# Values estimated by a neural network for real and hypothetical materials

With ML-r2SCAN, we obtain for Li2MnSiSe4 (space group Pmn21, no. 31) an energy of the next same-spin conduction band above the lowest conduction band of 0.01 eV.
Calculations on Ba3MgFe2(CO3)6 (space group P-1) (at 300 K) with ML-r²SCAN+U yield a median phonon mean free path for heat conduction of 14.7 nm.